Estimated by a model fitted to DFT

wurtzite GaN [P63mc], Cu on Ga's site next to Li on Ga's site by estimated DFT-HSE06 → binding energy (positive if they attract) (Cu_Ga(-1) + Li_Ga(-2) → Cu_Ga–Li_Ga(-3)) -0.55 eV
sapphire (Al2O3), tin at the aluminum position adjacent to hafnium at the aluminum position by ML-DFT-HSE06 → binding energy (positive if they attract) (Fermi level at the conduction band's bottom) 1.09 eV
alpha-quartz SiO2, interstitial fluorine adjacent to sodium at the silicon position by ML-estimated DFT-HSE06 → binding energy (positive if they attract) (Na_Si(+1) + F_i(0) → Na_Si–F_i(+1)) 2.22 eV
zinc-blende GaAs [F-43m, cubic], interstitial chromium adjacent to selenium at the arsenic position by surrogate DFT-HSE06 → binding energy (positive if they attract) (Fermi level at the conduction band's bottom) 0.22 eV
bixbyite In2O3 [Ia-3], La on In's site next to O on In's site by estimated DFT-HSE06 → binding energy (positive if they attract) (La_In(0) + O_In(-1) → La_In–O_In(-1)) 0.96 eV
diamond-cubic Ge [Fd-3m], Zr on Ge's site next to interstitial H by surrogate DFT-HSE06 → binding energy (positive if they attract) (Zr_Ge(0) + H_i(+1) → Zr_Ge–H_i(+1)) 0.37 eV
C [Fd-3m], vacancy of C next to interstitial Li by ML-estimated DFT-HSE06 → binding energy (positive if they attract) (Fermi level at mid-gap) 4.86 eV
beta-Si3N4, zirconium at the silicon position adjacent to niobium at the silicon position by estimated DFT-HSE06 → binding energy (positive if they attract) (between neutral defects) 0.41 eV
quartz-type GeO2, interstitial nickel adjacent to interstitial nitrogen by surrogate DFT-HSE06 → binding energy (positive if they attract) (N_i(-2) + Ni_i(0) → N_i–Ni_i(-2)) 0.85 eV
B4 ZnO, cadmium at the zinc position adjacent to carbon at the zinc position by estimated DFT-HSE06 → binding energy (positive if they attract) (C_Zn(0) + Cd_Zn(0) → C_Zn–Cd_Zn(0)) 0.54 eV
zircon-type HfSiO4, lanthanum at the hafnium position adjacent to iron at the silicon position by ML-DFT-HSE06 → binding energy (positive if they attract) (Fe_Si(+2) + La_Hf(-1) → Fe_Si–La_Hf(+1)) 0.92 eV
HfO2 [Pca21], Mg on Hf's site next to Ni on Hf's site by surrogate DFT-HSE06 → binding energy (positive if they attract) (Mg_Hf(-2) + Ni_Hf(-1) → Mg_Hf–Ni_Hf(-3)) -0.02 eV